compound; symmetry; case; method; remark; result
Sr3WO6; R-3; La on Sr's site; ML-r2SCAN with HSE06 band edges; further charges may be stable; (+/0) thermodynamic transition level above the valence band edge 3.84 eV
Ta2ZnAl3; #194; -; ML-r²SCAN; -; unscreened plasma frequency 3.28 eV